Surrogate-model predictions

crystal	functional	remark	work of separation [J m⁻²]
Au(001) deposited on X2 oxyorthosilicate-type Y$_2$SiO$_5$(001)	ML-predicted r2SCAN+rVV10	this method failed a lab check: a work of adhesion's change between two substrates	0.9